Crystal	Symmetry	System	Theory	Remark	Result
Y5HfIr6	Cmmm, no. 65	-	ML-r²SCAN	-	free-carrier plasma frequency 4.63 eV
BL LaI2	-	-	ML-r2SCAN+rVV10	this method failed a lab check	work of adhesion (Wad) 0.211 J/m2
Na16ScAl8Ga7Se32	I-4, no. 82	selenium monovacancy (VSe)	ML-HSE	further charges may be stable	ε(−1/0) − Ev 2.87 eV
Pt(111) on Ti-ended CaTiO3(010) (orthorhombic perovskite structure)	-	-	ML-r2SCAN+rVV10 with HSE06 band edges	-	Schottky barrier to the conduction band 1.11 eV